compound	space group	functional	N(EF) [per eV per atom]
La2HfFe3	P4/mmm	ML-r²SCAN	0.99
Sc3NiAu2	R-3	ML-r²SCAN	0.656
ZrNiAg6	I4/mmm	ML-r²SCAN	0.387
Ti2CrPt	P4/mmm	ML-r²SCAN	0.564